Estimated by a model fitted to DFT

| Crystal | Theory | Remark | Result |
|---|---|---|---|
| P6₃/mmc V₂GaC(0001) on Cmcm AgCuS(001) | estimated r²SCAN+rVV10 | this method failed a lab check: work of separation | work per unit area to separate the interface into two free surfaces 3.4 J/m² |
| P3̄1m SrSb₂O₆(101̄2) on Pm3̄m TlCl(100) | estimated r²SCAN+rVV10 | - | work per unit area to separate the interface into two free surfaces 0.4 J/m² |
| Im-3m Fe(110) on P4/mmm MnPt(001) | estimated r²SCAN+rVV10 | - | work per unit area to separate the interface into two free surfaces 4.4 J/m² |
| R3̄m HgIn(112̄0) on Fd3̄m Fe₃O₄(100) | estimated r²SCAN+rVV10 | - | work per unit area to separate the interface into two free surfaces 1.1 J/m² |
| R3̄m B₁₃C₂(011̄5) on Fm3̄m Rh(111) | estimated r²SCAN+rVV10 | - | work per unit area to separate the interface into two free surfaces 4.7 J/m² |
| Ni(001) on Mo2N(001) (anti-anatase structure) | estimated r²SCAN+rVV10 | this method has passed no lab check, and failed one on pairs that react | reversible work per unit area to separate the interface into two free surfaces 4 J/m² |
| I4/m Ti₅Se₄(100) on Imm2 Cu₂GeTe₃(101) | estimated r²SCAN+rVV10 | - | work per unit area to separate the interface into two free surfaces 0.6 J/m² |
| F-43m InSb(110) on Pnma Sb2Se3(100) | estimated r²SCAN+rVV10 | - | work per unit area to separate the interface into two free surfaces 0.3 J/m² |
| Pbcm PbO(100) on Cmc2₁ Mg₂PN₃(100) | estimated r²SCAN+rVV10 | - | work per unit area to separate the interface into two free surfaces 0.6 J/m² |
| I4/mmm In(101) on R3̄c Ni₃C(011̄2) | estimated r²SCAN+rVV10 | - | work per unit area to separate the interface into two free surfaces 3.1 J/m² |
| I4/mmm MoSi₂(101) on P6/mmm YCu₅(112̄1) | estimated r²SCAN+rVV10 | - | work per unit area to separate the interface into two free surfaces 3.3 J/m² |
| I4/mmm HfH₂(112) on P6/mmm YSi₂(101̄0) | estimated r²SCAN+rVV10 | - | work per unit area to separate the interface into two free surfaces 2 J/m² |
| P-3m1 Sm2O2S(0001) on R-3m Ca2PI(0001) | estimated r²SCAN+rVV10 | - | work per unit area to separate the interface into two free surfaces 0.2 J/m² |
| Pmmn CuTe(001) on P-3m1 CaMg2Sb2(0001) | estimated r²SCAN+rVV10 | this method failed a lab check: work of separation | work per unit area to separate the interface into two free surfaces 0.4 J/m² |
| Fm3̄m YH₂(111) on Pmmn Ag₃Sn(001) | estimated r²SCAN+rVV10 | - | work per unit area to separate the interface into two free surfaces 1.4 J/m² |
| P-3m1 HfS2(0001) on P-3m1 CaMg2Sb2(0001) | estimated r²SCAN+rVV10 | - | work per unit area to separate the interface into two free surfaces 0.5 J/m² |
| Pm3̄m HfRu(110) on Pbam Ru₅Si₃(110) | estimated r²SCAN+rVV10 | - | work per unit area to separate the interface into two free surfaces 4.5 J/m² |
| P6₃/mmc Hf(0001) on I4/mcm Ta₂Si(112) | estimated r²SCAN+rVV10 | - | work per unit area to separate the interface into two free surfaces 4.3 J/m² |
| Fm3̄m VN(100) on P6₃/mmc Os(101̄0) | estimated r²SCAN+rVV10 | - | work per unit area to separate the interface into two free surfaces 3.2 J/m² |
| Pm3̄m ScPd₃(110) on Pm3̄m ZrRh₃(110) | estimated r²SCAN+rVV10 | - | work per unit area to separate the interface into two free surfaces 4.9 J/m² |
| Pm-3m BaNbO3(100) on Pnma SrNbO3(010) | estimated r²SCAN+rVV10 | - | work per unit area to separate the interface into two free surfaces 2.9 J/m² |
| Fm3̄m Pb(100) on I4̄2d SiO₂(001) | estimated r²SCAN+rVV10 | this method failed a lab check: work of separation | work per unit area to separate the interface into two free surfaces 1.1 J/m² |
| P2₁/m TaS₃(101̄) on Cmcm TaB(001) | estimated r²SCAN+rVV10 | - | work per unit area to separate the interface into two free surfaces 1.7 J/m² |
| Im3̄m Mo(110) on I4₁/a AgTcO₄(101) | estimated r²SCAN+rVV10 | this method failed a lab check: work of separation | work per unit area to separate the interface into two free surfaces 2.8 J/m² |
| R3̄m NaTlO₂(101̄4) on R3̄m AgScO₂(011̄2) | estimated r²SCAN+rVV10 | - | work per unit area to separate the interface into two free surfaces 1.3 J/m² |
| Fm3̄m Ni(111) on C2/m In₂Si₂O₇(110) | estimated r²SCAN+rVV10 | this method failed a lab check: work of separation | work per unit area to separate the interface into two free surfaces 1.5 J/m² |
| P3₁21 BaZnO₂(101̄0) on R3̄m CuInO₂(011̄2) | estimated r²SCAN+rVV10 | - | work per unit area to separate the interface into two free surfaces 1.6 J/m² |
| Fm3̄m Al(100) on P6₃/mmc Ru(101̄0) | estimated r²SCAN+rVV10 | - | work per unit area to separate the interface into two free surfaces 4.7 J/m² |
| I4/mmm In(001) on P6₃/mcm Y₅Si₃(101̄0) | estimated r²SCAN+rVV10 | - | work per unit area to separate the interface into two free surfaces 2.2 J/m² |
| Fm3̄m YP(100) on I4/mmm OsAl₂(110) | estimated r²SCAN+rVV10 | this method failed a lab check: work of separation | work per unit area to separate the interface into two free surfaces 2 J/m² |
| P6₂22 NbGe₂(0001) on Pnma Sn₂S₃(001) | estimated r²SCAN+rVV10 | this method failed a lab check: work of separation | work per unit area to separate the interface into two free surfaces 1.2 J/m² |
| P63/mmc Ru(10-11) on I41/amd MoB(001) | estimated r²SCAN+rVV10 | - | work per unit area to separate the interface into two free surfaces 5.4 J/m² |